Estimates from a network trained on simulations for known or invented materials (not calculations):

* La₆TaO₁₂ (Pmc2₁, #26): ML-r2SCAN formation energy -3.5 eV/atom